Estimates for ideal, clean interfaces

* cubic Nb3Al2C(110)/hexagonal Tc(0001) stack: estimated r2SCAN+rVV10 work of separation (WoS) 4.35 J/m²
* orthorhombic MoP2(111)/hexagonal TiSe(10-10) stack: estimated r2SCAN+rVV10 work of separation (WoS) 1.24 J/m²
* hexagonal Zr5Si3(10-10)/full-Heusler Co2FeSi(100) stack: estimated r2SCAN+rVV10 work of separation (WoS) 4.37 J/m²
* Pm-3n V3Si(100) on Fd-3m MgSc2S4(100): estimated r2SCAN+rVV10 (remark: this method failed a lab check: work of separation) work of separation (WoS) 2.11 J/m²
* cubic SrPd2(110)/tetragonal AlInP2(100) [zincblende (110)] stack: estimated r2SCAN+rVV10 (remark: this method failed a lab check: work of separation) work of separation (WoS) 1.94 J/m²
* cubic Fe(100)/orthorhombic Pd3B(010) stack: estimated r2SCAN+rVV10 work of separation (WoS) 3.28 J/m²
* hexagonal Tm(0001)/hexagonal ScB2(10-11) stack: estimated r2SCAN+rVV10 work of separation (WoS) 3 J/m²
* orthorhombic PdGe(111)/hexagonal Hf(0001) stack: estimated r2SCAN+rVV10 work of separation (WoS) 3.87 J/m²